Q: What does ML-DFT (r2SCAN) give for Sr5Nb2O10 (C2221)?
A: The E<sub>f</sub> is -3.16 eV/atom.

Q: What does ML-optB86b-vdW give for triclinic PbC<sub>2</sub>N<sub>2</sub>H<sub>7</sub>F<sub>2</sub>Br (P1, no. 1)?
A: The E<sub>f</sub> is -0.75 eV/atom.

Q: What does ML-r2SCAN+rVV10 give for PtIn2GeS5 (P4/mmm)?
A: The E<sub>f</sub> is -0.44 eV/atom.

Q: What does ML-DFT (r2SCAN) give for tetragonal intermetallic Ta<sub>4</sub>Nb<sub>4</sub>V (I4/mmm, no. 139)?
A: The E<sub>f</sub> is 0.01 eV/atom.

Q: What does ML-DFT (r2SCAN) give for rhombohedral intermetallic ScCoZn<sub>17</sub> (R3m, no. 160)?
A: The E<sub>f</sub> is -0.09 eV/atom.

Task: estimate the ML-DFT-PBEsol result for monoclinic gadolinium molybdenum boride Gd<sub>2</sub>Mo<sub>2</sub>B<sub>3</sub> (C2/m, no. 12).
Answer: E<sub>f</sub> -0.37 eV/atom

Q: What does ML-DFT (r2SCAN) give for orthorhombic lanthanum platinum antimonide La<sub>2</sub>Pt<sub>3</sub>Sb (Fmmm, no. 69)?
A: The E<sub>f</sub> is -1.21 eV/atom.

Q: What does ML-r2SCAN+U give for triclinic Sm<sub>2</sub>Cu(CrO<sub>4</sub>)<sub>2</sub>(MoO<sub>3</sub>)<sub>2</sub> (P-1, no. 2)?
A: The E<sub>f</sub> is -2.37 eV/atom.

Q: What does ML-r2SCANh give for SnCu8In7Se8S8 (C2)?
A: The E<sub>f</sub> is -0.60 eV/atom.

Q: What does ML-r2SCAN+rVV10 give for Rb3Bi2InS6 (P-3m1)?
A: The E<sub>f</sub> is -0.97 eV/atom.

Q: What does ML-r2SCAN+rVV10 give for Zn2HgCd2 (I4/mmm)?
A: The E<sub>f</sub> is 0.07 eV/atom.

Q: What does ML-DFT (r2SCAN) give for trigonal intermetallic Pd<sub>2</sub>CuMg<sub>2</sub> (P-3m1, no. 164)?
A: The E<sub>f</sub> is -0.45 eV/atom.

Task: estimate the ML-DFT (r2SCAN) result for orthorhombic scandium hafnium carbide ScHf<sub>3</sub>C<sub>4</sub> (Cmmm, no. 65).
Answer: E<sub>f</sub> -0.93 eV/atom

Q: What does ML-r2SCAN+rVV10 give for tetragonal magnesium gallium telluride MgGa<sub>2</sub>Te<sub>4</sub> (I-4, no. 82)?
A: The E<sub>f</sub> is -0.56 eV/atom.

Q: What does ML-DFT (r2SCAN) give for tetragonal intermetallic YbPdAl<sub>3</sub> (I4mm, no. 107)?
A: The E<sub>f</sub> is -0.65 eV/atom.

Task: estimate the ML-DFT (r2SCAN) result for orthorhombic ordered Mg<sub>0.5</sub>Zn<sub>0.5</sub>Ga<sub>7</sub> (Cmmm, no. 65).
Answer: E<sub>f</sub> 0.11 eV/atom